{"compound": "Pd-Zn-Bi compound Pd4ZnBi", "space_group": "Pbam", "method": "ML-r²SCAN", "bulk modulus B0 [GPa]": 139}